Nb3Si2(111) on top of K2MgH4(001)
functional: ML-r²SCAN+rVV10 with HSE06 band edges
remark: this method failed a lab check
Φ_Bn: 1.24 eV

CrB(010) on top of Sb2TeSe2(0001)
functional: ML-r²SCAN+rVV10 with HSE06 band edges
remark: this method failed a lab check
Φ_Bn: -0.13 eV

Hf2Ge(112) on top of Ca2Si(001)
functional: ML-r²SCAN+rVV10 with HSE06 band edges
remark: this method failed a lab check
Φ_Bn: 0.42 eV

Ti5Se4(100) on top of BaO2(001)
functional: ML-r²SCAN+rVV10 with HSE06 band edges
remark: this method failed a lab check
Φ_Bn: 2.14 eV

Fm-3m Ag(111) on Fm-3m NaCl(100)
functional: ML-r²SCAN+rVV10 with HSE06 band edges
remark: this method failed a lab check
Φ_Bn: 2.75 eV

Pt(110) on top of BaGeO3(001)
functional: ML-r²SCAN+rVV10 with HSE06 band edges
remark: this method failed a lab check
Φ_Bn: 1.82 eV

CuAl(11-2) on top of KH(100)
functional: ML-r²SCAN+rVV10 with HSE06 band edges
remark: this method failed a lab check
Φ_Bn: 1.17 eV

tetragonal YSi2(001) on top of AlGa3N4(010) [wurtzite (11-20)]
functional: ML-r²SCAN+rVV10 with HSE06 band edges
remark: this method failed a lab check
Φ_Bn: 1.13 eV

Ccce AuSn4(010) on Pm-3m Mg3NF3(100)
functional: ML-r²SCAN+rVV10 with HSE06 band edges
remark: this method failed a lab check
Φ_Bn: 2.55 eV

Fm-3m Cu(110) on Pa-3 MgTe2(100)
functional: ML-r²SCAN+rVV10 with HSE06 band edges
remark: this method failed a lab check
Φ_Bn: 1.00 eV

Al(111) on top of PbS(111)
functional: ML-r²SCAN+rVV10 with HSE06 band edges
remark: this method failed a lab check
Φ_Bn: 0.19 eV

TaSi2(0001) on top of ZrMo2O8(20-1)
functional: ML-r²SCAN+rVV10 with HSE06 band edges
remark: this method failed a lab check
Φ_Bn: 0.52 eV

Ni3Sn4(100) on top of NaH(100)
functional: ML-r²SCAN+rVV10 with HSE06 band edges
remark: this method failed a lab check
Φ_Bn: 1.78 eV

Pm-3m ScAl3(100) on P-4m2 CdZnTe2(112) [zincblende (110)]
functional: ML-r²SCAN+rVV10 with HSE06 band edges
remark: this method failed a lab check
Φ_Bn: 0.55 eV

TaAs(001) on top of YCuS2(100)
functional: ML-r²SCAN+rVV10 with HSE06 band edges
remark: this method failed a lab check
Φ_Bn: 0.91 eV

TiGe2(010) on top of La2O2Se(01-11)
functional: ML-r²SCAN+rVV10 with HSE06 band edges
remark: this method failed a lab check
Φ_Bn: 1.32 eV

Ag(110) on top of BaZrO3(100)
functional: ML-r²SCAN+rVV10 with HSE06 band edges
remark: this method failed a lab check
Φ_Bn: 1.31 eV

CrO2(110) on top of ZnTe(110)
functional: ML-r²SCAN+rVV10 with HSE06 band edges
remark: this method failed a lab check
Φ_Bn: 2.00 eV

Pm-3m ScAl3(111) on Fm-3m Mg2Sn(111)
functional: ML-r²SCAN+rVV10 with HSE06 band edges
remark: this method failed a lab check
Φ_Bn: 0.05 eV

Sr(10-10) on top of Sr3GeO(010)
functional: ML-r²SCAN+rVV10 with HSE06 band edges
remark: this method failed a lab check
Φ_Bn: 0.43 eV

P63/mmc Ta3AlC2(0001) on Pnma YF3(111)
functional: ML-r²SCAN+rVV10 with HSE06 band edges
remark: this method failed a lab check
Φ_Bn: 3.20 eV

LaMg2(111) on top of CuFeO2(01-12)
functional: ML-r²SCAN+rVV10 with HSE06 band edges
remark: this method failed a lab check
Φ_Bn: 0.68 eV

PdSb2(100) on top of Ca2GeO4(100)
functional: ML-r²SCAN+rVV10 with HSE06 band edges
remark: this method failed a lab check
Φ_Bn: 2.54 eV

ScAl3(110) on top of Al2TiO5(010)
functional: ML-r²SCAN+rVV10 with HSE06 band edges
remark: this method failed a lab check
Φ_Bn: 0.46 eV